Tm/InGaP2(001); ML-r²SCAN; interface energy -3.66 J/m²
ScIr2/Ga2AsP(001); ML-r²SCAN; interface energy 0.30 J/m²
Ho on β-Ga2O3(100); ML-r²SCAN; interface energy -6.92 J/m²
ZrRu/N-terminated diamond(111); ML-r²SCAN; interface energy 3.85 J/m²
Sc2Pt/GaN(0001); ML-r²SCAN; interface energy -0.64 J/m²
CuAl/AlP(001); ML-r²SCAN; interface energy 1.19 J/m²
Ta3B4/4H-SiC(000-1); ML-r²SCAN; interface energy 2.22 J/m²
Au5Sn/BeTe(001); ML-r²SCAN; interface energy 0.35 J/m²
ZrPt3/diamond(111); ML-r²SCAN; interface energy 3.90 J/m²
Hf5Ge3/3C-SiC(100); ML-r²SCAN; interface energy 1.81 J/m²
Ti3Cu4/6H-SiC(0001); ML-r²SCAN; interface energy 1.08 J/m²
Mo5Si3/Ga2AsSb(001); ML-r²SCAN; interface energy 1.47 J/m²